tetragonal SnGe9 [I-4, tetragonal]; ML-r2SCAN+rVV10; K0: 68 GPa
β-Ga1.5Al0.5O3–β-Ga0.75Al1.25O3 heterointerface, strained to β-Al0.25In0.25Ga1.5O3 (−201); an ML model of a dielectric-dependent hybrid + spin-orbit coupling (remark: this method failed a lab check); conduction-band offset (second layer minus the first layer): 0.68 eV
amorphous SiO2/HfO2 with an oxide layer of 50% Al and 50% Pa; ML-r²SCAN (remark: a learned potential made the glass; this method failed a lab check; the HfO2 is largely crystalline); shift in threshold voltage: -0.006 V
CuAu(101) deposited on ruthenium dioxide (100); ML-r2SCAN+rVV10 (remark: this method failed a lab check); W_sep: 1.46 J m-2
amorphous Sr15Si12S73; ML-r2SCAN with HSE06's shift (remark: a learned potential made the glass; this method failed a lab check); predicted Tauc optical gap: 2.76 eV
orthorhombic PdPtZr4 [Cmmm, orthorhombic]; ML-r²SCAN; shear modulus of elasticity: 55 GPa
amorphous Zn0.7Y0.3O0.7N0.3/silicon interface; ML-r2SCAN with hybrid band edges (remark: a learned potential made the glass; this method failed a lab check); conduction band offset (CBO, the insulator relative to the semiconductor): -0.16 eV
gold(111) deposited on lithium gallate (100); ML-r2SCAN+rVV10 with HSE06 band edges; electron injection barrier: 2.41 eV
rhombohedral ZnPdZr6 [R3m, rhombohedral], neutral Pd vacancy, Pd-rich; ML-r²SCAN; formation energy: 2.73 eV
amorphous Zn49Cu41Ge10 oxide; ML-r2SCAN+rVV10 (remark: a learned potential made the glass); elastic modulus: 80 GPa
orthorhombic Mn4LaSr3O12 [Pmm2, orthorhombic]; ML-r2SCAN+U; predicted bandgap: 0.00 eV
Zr2InN(10-10)/hexagonal molybdenum ditelluride (0001) interface; ML-r2SCAN+rVV10 (remark: this method failed a lab check); W_sep: 0.61 J m-2
tetragonal GeSi8C9 [I-4m2, tetragonal], Cl interstitial; an ML model of the study of a defect (r2SCAN+rVV10, against HSE06's band edges) (remark: further charges may be stable); defect formation energy E_f (EF at midgap, most favorable chemical potentials): 8.43 eV
triclinic Ni5Si4O16 [P1, triclinic]; ML-r2SCAN+U; CBM effective mass: 12.0 mₑ
GaAlAsP [R3m], interstitial P; ML-r2SCAN with HSE06 band edges (remark: further charges may be stable); (0/-) thermodynamic transition level above the valence band edge: 0.99 eV
HfTiSbP [P-3m1]; ML-r2SCAN, quasi-harmonic to first order; mean linear thermal expansion coefficient at 300 K from r2SCAN: 8.7 ×10⁻⁶ K⁻¹
Ta2Ni/silicon(110) Schottky junction; ML-r2SCAN with HSE06 band edges (remark: this method failed a lab check); electron injection barrier: 0.49 eV
Ba6PdIn [C2/m], (111) surface; ML-r2SCAN+rVV10; specific surface energy: 0.40 J m-2
monoclinic Sn3NiSc3 [C2/m, monoclinic], neutral Sc vacancy, Sc-rich; ML-r²SCAN; formation energy: 2.28 eV
trigonal FePmTeO6 [P-31c, trigonal]; ML-r2SCAN+U; E_form: -2.20 eV/atom
(01-12) rhombohedral Al2CuLi2 surface [R-3m, rhombohedral]; ML-r²SCAN; electron work function: 3.03 eV
monoclinic Al2Zn2PN5 [Pc, monoclinic]; ML-r2SCAN+rVV10; predicted bandgap: 3.73 eV
tetragonal Au14Cu30Ac6Rb7 [P4/mmm, tetragonal]; ML-r²SCAN; E_form: -0.23 eV/atom
monoclinic Ca4SrBa3F16 [P2_1/c, monoclinic]; ML-HSE06; predicted bandgap: 9.03 eV